Surrogate-model predictions

Task: estimate the estimated r²SCAN+rVV10 result for the LaRu₂(100)/HfH₂(101) interface.
Answer: work of separation 2.7 J/m²

Task: estimate the estimated r²SCAN+rVV10 result for the InVO₄(011)/CdGeAs₂(100) interface.
Answer: work of separation 1 J/m²

Q: What does estimated r²SCAN+rVV10 give for the TmAu(111)/Pb(100) interface?
A: The work of separation is 1.8 J/m².

Q: What does estimated r²SCAN+rVV10 give for the β-Co(110)/Sn(100) interface?
A: The work of separation is 2.9 J/m².

Task: estimate the estimated r²SCAN+rVV10 result for I4/m Hf5Te4(110) on Cmcm NbB(010).
Answer: work of separation 2.4 J/m²

Task: estimate the estimated r²SCAN+rVV10 result for F-43m NbFeSb(110) on P-3m1 SrMg2Bi2(0001).
Answer: work of separation 1.4 J/m²

Q: What does estimated r²SCAN+rVV10 give for the PtSi(100)/Ba₂PbO₄(112) interface (remark: this method failed a lab check: work of separation)?
A: The work of separation is 3.2 J/m².

Task: estimate the estimated r²SCAN+rVV10 result for P4/mmm TaRu(110) on I41md TaAs(001).
Answer: work of separation 5.3 J/m²

Task: estimate the estimated r²SCAN+rVV10 result for Sr(111)/BiOCl(001) (remark: this method failed a lab check: a work of adhesion's change between two substrates).
Answer: work of separation 0.8 J/m²

Q: What does estimated r²SCAN+rVV10 give for the NbSi₂(10-10)/NbC(100) interface?
A: The work of separation is 2.4 J/m².

Task: estimate the estimated r²SCAN+rVV10 result for the Ru₅Si₃(110)/Na₂S(111) interface (remark: this method failed a lab check: work of separation).
Answer: work of separation 1 J/m²

Task: estimate the estimated r²SCAN+rVV10 result for the PtSi(011)/Nb₆C₅(110) interface.
Answer: work of separation 3.1 J/m²

Task: estimate the estimated r²SCAN+rVV10 result for Im-3m Mo(111) on R-3m Y2C(0001).
Answer: work of separation 2.7 J/m²

Task: estimate the estimated r²SCAN+rVV10 result for the Na(110)/Hf₂Si(101) interface.
Answer: work of separation 1.1 J/m²

Task: estimate the estimated r²SCAN+rVV10 result for the Na(110)/NiAl(110) interface.
Answer: work of separation 1.3 J/m²

Task: estimate the estimated r²SCAN+rVV10 result for the AlN(10-10)/SrCaGe(101) interface.
Answer: work of separation 1.9 J/m²

Q: What does estimated r²SCAN+rVV10 give for Fm-3m LiI(110) on C2/m Zn2V2O7(110)?
A: The work of separation is 0.6 J/m².

Task: estimate the estimated r²SCAN+rVV10 result for Pt(001)/TiAl-terminated Ti₃AlN(111) (remark: this method has passed no lab check, and failed one on pairs that react).
Answer: work of separation 6 J/m²

Task: estimate the estimated r²SCAN+rVV10 result for CoAl(110)/ZnGa₂O₄(001) (remark: this method failed a lab check: a work of adhesion's change between two substrates).
Answer: work of separation 1.4 J/m²

Q: What does estimated r²SCAN+rVV10 give for the Cu₂CdGeS₄(010)/ZnCl₂(100) interface?
A: The work of separation is 0.7 J/m².

Task: estimate the estimated r²SCAN+rVV10 result for I4/mmm WSi2(001) on Pm-3m SrMg(111).
Answer: work of separation 2.4 J/m²

Q: What does estimated r²SCAN+rVV10 give for the Hf₃AlN(010)/Co₂AlSi₂(11-20) interface?
A: The work of separation is 4.2 J/m².

Q: What does estimated r²SCAN+rVV10 give for the FeAl₃Si₂(110)/NbRh₃(111) interface?
A: The work of separation is 4.3 J/m².

Q: What does estimated r²SCAN+rVV10 give for Pm-3m NdCd(100) on P4/mmm CoPt(100)?
A: The work of separation is 4.4 J/m².